Predictions of a model fitted to DFT (not simulated directly).

## CrV5C4 [C2/m], (11-2) surface
ML-r2SCAN meta-GGA results
Cl adsorption energy (r2SCAN): -2.46 eV

## Re₂Co₃Al₃ intermetallic [Immm], (001) slab
ML-BEEF-vdW, on RPBE's structures results
H adsorption energy (BEEF-vdW): -0.47 eV

## manganese palladium platinum oxide (MnPdPtO₆) [P-31c], (20-21) slab
an ML model of the study of adsorption in HSE06+D4 (starting from r2SCAN's structures) results
adsorption energy E_ads of OH calculated using HSE06 with the D4 dispersion correction: 0.69 eV

## MgHfO3 [Pnma], (100) surface
ML-r2SCAN meta-GGA results
N adsorption energy (r2SCAN): 1.91 eV

## Zr₂Ni₉Sn intermetallic [P4/mmm], (113) slab
ML-r2SCAN meta-GGA results
CO adsorption energy (r2SCAN): -2.33 eV

## WNi₁₄Ga intermetallic [P4/mmm], (104) slab
ML-r2SCAN meta-GGA results
F adsorption energy (r2SCAN): -1.12 eV

## InAuSe [R-3m], (0001) surface
an ML model of the study of adsorption in HSE06 (starting from r2SCAN's structures) results
HSE06-calculated oxygen adsorption energy ΔE_O: 2.68 eV

## Pd₇In₂ intermetallic [P-31m], (2-1-11) slab
an ML model of the study of adsorption in HSE06+D4 (starting from r2SCAN's structures) results
HSE06-D4 Ead of F: 0.22 eV

## iridium platinum arsenide (Ir₂Pt₂As) [I4/mmm], (110) slab
ML-r2SCAN meta-GGA results
C adsorption energy (r2SCAN): 1.75 eV

## KInAs [P213], (100) surface
ML-RPBE results
DFT-RPBE adsorption energy E_ads of H: 0.04 eV

## chalcopyrite CdSiSb₂(110) surface
ML-RPBE results
DFT-RPBE adsorption energy E_ads of O: -0.19 eV

## TiFe₃Cu₄ intermetallic [Pm-3m], (110) slab
ML-RPBE results
DFT-RPBE adsorption energy E_ads of S: -2.41 eV

## gallium zirconium carbide (GaZr₄C₃) [P6₃/mmc], (0001) slab
ML-RPBE results
DFT-RPBE adsorption energy E_ads of S: -3.64 eV

## Ga4Sb7Te16Se [R-3m], (01-15) surface
an ML model of the study of adsorption in HSE06 (starting from r2SCAN+rVV10's structures) results
HSE06-calculated oxygen adsorption energy ΔE_O: 1.14 eV

## titanium indium antimonide (Ti₂InSb₃) [P-4m2], (111) slab
ML-RPBE results
DFT-RPBE adsorption energy E_ads of H: -0.16 eV

## titanium lithium sulfide (Ti₄Li₂S) [Fd-3m], (100) slab
ML-RPBE results
CH₃ adsorption energy (RPBE): 0.03 eV

## Gd2Ni2Mg [Immm], (011) surface
ML-RPBE results
DFT-RPBE adsorption energy E_ads of N: -1.35 eV

## Li₂SnTeSeS(101) surface [Imm2]
ML-RPBE results
CO adsorption energy (RPBE): -0.19 eV

## Ni3WSe2O12 [Cmc21], (010) surface
ML-RPBE results
DFT-RPBE adsorption energy E_ads of H: -0.57 eV

## SrPtCd intermetallic [P2₁/c], (011) slab
ML-RPBE results
DFT-RPBE adsorption energy E_ads of H: -0.21 eV

## Ga₂SiTe(110) surface [I-42d]
an ML model of the study of adsorption in HSE06+D4 (starting from r2SCAN's structures) results
HSE06-D4 Ead of H: -0.25 eV

## hafnium gallium carbide (Hf₁₀Ga₆C) [P-31m], (11-22) slab
ML-RPBE results
DFT-RPBE adsorption energy E_ads of H: -1.10 eV

## antimony(III) sulfide (Sb₂S₃) [R-3m], (10-14) slab
ML-r2SCAN meta-GGA results
O adsorption energy (r2SCAN): 1.47 eV

## Cu₁₂P₄O₁₃(110) surface [I-43m]
ML-RPBE results
DFT-RPBE adsorption energy E_ads of H: -0.09 eV